amorphous Pb0.48Ga0.16Te0.23S0.13 | ML-r2SCAN with HSE06's shift (remark: a learned potential made the glass; this method failed a lab check) | predicted Tauc gap 0.80 eV
NbB2/AlN(10-10) contact | ML-r2SCAN with HSE06 band edges (remark: this method failed a lab check) | electron barrier 2.54 eV
SrAl2P2(10-11) surface in P-3m1 | ML-RPBE | adsorption energy of H by RPBE 0.06 eV
amorphous In0.96Mg0.04O1.48 | ML-r²SCAN (remark: a learned potential made the glass) | static dielectric constant 15.8
a-Lu0.5Sr0.5Te0.91N0.23/4H-SiC heterojunction | ML-r2SCAN with hybrid band edges (remark: a learned potential made the glass; this method failed a lab check) | electron barrier 0.14 eV
film of tetragonal AgInTe2(110) on SiC(110) [F-43m] | ML-r2SCAN+rVV10 (remark: this method failed a lab check) | work of separation 1.32 J/m²
Sc2AgGa in P2_1/m | ML-r²SCAN | bulk modulus 83 GPa
(B,Ca)Ox-inserted amorphous SiO2/HfO2 (inserted cations: 75% B, 25% Ca) | ML-r²SCAN (remark: a learned potential made the glass; this method failed a lab check; the HfO2 is largely crystalline) | threshold shift -0.463 V
EuSi2 on O-terminated diamond(110) | ML-r2SCAN with HSE06 band edges (remark: this method failed a lab check) | electron barrier 2.14 eV
ordered AlSb0.5As0.5(101) surface in I-42d, from the bulk band edges | ML-HSE06 | ionization energy 5.33 eV
Sc13Ga5FeRu2(01-12) surface in R-3m | ML-r²SCAN | work function 3.26 eV
amorphous Al0.71Zr0.29O1.645 | ML-r2SCAN+rVV10 (remark: a learned potential made the glass) | Young's modulus 150 GPa
Ag7Au11In2 in P4mm | ML-r²SCAN | predicted band gap 0.00 eV
Fe38O39 in P-1 | ML-HSE06 | electronic permittivity 5.43
Sc4Co6Ni3Pd2Pt in P4/mmm | ML-r²SCAN | energy of formation -0.40 eV/atom
SrLa2Se4 in R-3m | ML-r2SCAN+rVV10 | hole mass 1.00 m_e
K2Ti4O9 in C2/m | ML-r²SCAN | electronic permittivity 4.06
amorphous In44Zn34Hf15Sn7 oxide | ML-r2SCAN+rVV10 (remark: a learned potential made the glass) | Young's modulus 111 GPa
film of cubic YP(100) on cubic Ca4Al6O13(100) | ML-r2SCAN+rVV10 (remark: this method failed a lab check) | work of separation 0.86 J/m²
Zr2CrO6 in C2/m, migration of the O interstitial, path: the easiest | ML-r2SCAN+rVV10 on a learned potential's paths | migration barrier 1.02 eV
Rh(100)–GeSe monolayer interface | ML-r2SCAN+rVV10 | unrelaxed work of separation 3.73 J/m²
interface between crystalline Rh3Mo and a-Al2O3, with 2 O/nm² at the interface | ML-r²SCAN (remark: a learned potential made the glass; this method failed a lab check) | effective work function 5.02 eV
SnP2Se3S3 in R3 | ML-HSE06 | electronic permittivity 6.85
MgPd2As in Pnma, neutral missing Mg atom (V_Mg), in the magnesium-rich limit | ML-r²SCAN | defect formation energy 2.07 eV